These calculated values have been blurred a little, so none is exact

rhombohedral LaAlO3 (space group R-3c), H_i-N_O pair | approximate HSE | transition level below conduction band (0/-2): 0.01 eV
β-Si3N4, H_i-V_N pair | approximate HSE | transition level above valence band (-2/-3): 6.41 eV
c-Si, V_Si-Ga_Si pair | approximate HSE | binding energy (positive if they attract) (between neutral defects): 1.45 eV
low quartz (SiO2), Cu_i-S_O pair | approximate HSE (remark: S_O–Cu_i(+2) is lower with its parts further apart) | binding energy (positive if they attract) (S_O(+1) + Cu_i(+1) → S_O–Cu_i(+2)): 0.14 eV
2H-WSe2 (space group P63/mmc), Mo on W's site next to N on Se's site | approximate HSE | binding energy (positive if they attract) (Fermi level at the valence band's top): -0.14 eV
ZB GaAs, S_As-B_Ga pair | approximate HSE | binding energy (positive if they attract) (between neutral defects): -0.31 eV
In2O3 (space group Ia-3), nickel diffusing interstitially, bixbyite, q=+2, unpaired electrons: 2 | approximate r²SCAN | migration barrier (in all three dimensions): 0.96 eV
2H-MoS2 (space group P63/mmc), V_S-F_S pair | approximate HSE | binding energy (positive if they attract) (between neutral defects): 0.66 eV
hafnon (HfSiO4), Si_Hf-N_O pair | approximate HSE | binding energy (positive if they attract) (Fermi level at mid-gap): 1.18 eV
monoclinic HfO2 (space group P21/c), Zr_Hf-Zr_Hf pair | approximate HSE | transition level above valence band (0/-1): 5.5 eV
2H-AlN, Zr_Al-Ga_Al pair | approximate HSE | transition level above valence band (0/-1): 5.62 eV
baddeleyite (ZrO2), Ti_Zr-Ga_Zr pair | approximate HSE | binding energy (positive if they attract) (Ga_Zr(0) + Ti_Zr(0) → Ga_Zr–Ti_Zr(0)): 0.15 eV
TiO2 (space group I41/amd), carbon–vacancy pair moving on the oxygen sublattice, anatase, q=0 | approximate HSE | migration barrier (along [0 1 0]): 1.72 eV
3C-SiC, V_Si-P_Si pair | approximate HSE (remark: P_Si–v_Si(+1) can rearrange into a lower defect; P_Si–v_Si can rearrange into a lower defect) | transition level above valence band (+1/0): 1 eV
Ga2O3 (space group C2/m), zinc diffusing interstitially, β-phase, q=+2 | approximate r²SCAN | migration barrier (along [0 1 0]): 0.04 eV
SrTiO3 (space group I4/mcm), molybdenum diffusing interstitially, tetragonal, q=+6 | approximate HSE (remark: In r2SCAN a form with the displaced host atom further from the guest, or the host further rearranged, lies up to 0.1 eV below the lowest compact form) | migration barrier (in all three dimensions): 3.05 eV
Sc2O3 (space group Ia-3), Fe migration by the vacancy mechanism, bixbyite, on Sc's site, paired with a vacancy of Sc, charge -3, unpaired electrons: 5 | approximate r²SCAN | migration barrier (in all three dimensions): 2.36 eV
sphalerite ZnTe, V_Zn-Al_Zn pair | approximate HSE | binding energy (positive if they attract) (Fermi level at the conduction band's bottom): 0.74 eV
La2O3 (space group P-3m1), sulfur diffusing interstitially, hexagonal, q=+2 | approximate r²SCAN | migration barrier (within the (0 0 1) plane): 1.08 eV
B4 ZnO, Si_Zn-Li_Zn pair | approximate HSE (remark: a level of Li_Zn(0) may be missing; Li_Zn probably holds its hole too weakly here) | binding energy (positive if they attract) (between neutral defects): 3.3 eV
zinc-blende Si0.5Ge0.5, O_i-B_Ge pair, ordered alloy phase | approximate HSE | binding energy (positive if they attract) (Fermi level at the valence band's top): 0.96 eV
InGaZnO4 (space group P2/m), N_O-Ga_Zn pair, ordered alloy phase | approximate HSE (remark: Ga_Zn–N_O(+4) may not be converged; the host may rearrange around N_O(+3); N_O(+3) may not be converged) | binding energy (positive if they attract) (Ga_Zn(+1) + N_O(+3) → Ga_Zn–N_O(+4)): -1.43 eV
h-BN (space group P63/mmc), Be on B's site next to Mg on B's site | approximate HSE (remark: Be_B–Mg_B(+2) can rearrange into a lower defect; the host may rearrange around Be_B–Mg_B(+1)) | transition level above valence band (+2/+1): 0.41 eV
SnO2 (space group P42/mnm), arsenic diffusing interstitially, rutile, q=+3 | approximate r²SCAN (remark: r2SCAN's barrier changed by -0.36 eV from the smaller supercell to the larger, so it may not be converged in the cell's size) | migration barrier (in all three dimensions): 1.53 eV
alpha-Al2O3 (space group R-3c), Hf on Al's site next to La on Al's site | approximate HSE | transition level above valence band (0/-1): 7.45 eV
ZnS (space group F-43m), Mg migration by the vacancy mechanism, zinc-blende, on Zn's site, paired with a vacancy of Zn, charge -2 | approximate HSE | migration barrier (in all three dimensions): 1.08 eV
HfZrO4 (space group Pc), C on O's site next to W on Hf's site, an ordered alloy | approximate HSE | transition level above valence band (0/-1): 4.5 eV
diamond (C), V_C-P_C pair | approximate HSE | binding energy (positive if they attract) (P_C(+1) + v_C(0) → P_C–v_C(+1)): 3.57 eV
wurtzite GaN (space group P63mc), Mn on Ga's site next to interstitial H | approximate HSE (remark: at or just beyond a band edge in HSE06) | transition level above valence band (0/-1): 3.51 eV
alpha-quartz GeO2 (space group P3121), V_O-Y_Ge pair | approximate HSE (remark: a lower state of Y_Ge–v_O(+2) may be missing; Y_Ge can rearrange into a lower defect) | binding energy (positive if they attract) (Y_Ge(0) + v_O(+2) → Y_Ge–v_O(+2)): 2.3 eV
CdTe (space group F-43m), antimony diffusing interstitially, zinc-blende, q=+3 | approximate r²SCAN | migration barrier (in all three dimensions): 0.85 eV
zinc-blende ZnSe (space group F-43m), V_Zn-V_Se pair | approximate HSE | binding energy (positive if they attract) (v_Se(+2) + v_Zn(-1) → v_Se–v_Zn(+1)): 1.46 eV